Neural-network predictions for known or invented materials (not calculations).

Fe2Si3Ge2W3 (space group P-6m2) was studied in ML-r²SCAN, where its real dielectric function ε$_{1}$(633 nm) equals 9. Within ML-r²SCAN+rVV10 shifted to the HSE06 gap, K3AuPa2Te6 (space group C2/m) is found to have a direct contribution to the absorption coefficient at 589 nm of 3 per μm. LaRhAl (space group P-62m) was studied in ML-r²SCAN, where its energy width ΔE of the hyperbolic window equals 0.00 eV. Mg$_{3}$AgSb$_{3}$ (space group P3m1) was studied in ML-r²SCAN+rVV10, where its interband contribution to ε$_{2}$ at 5 eV equals 7.6.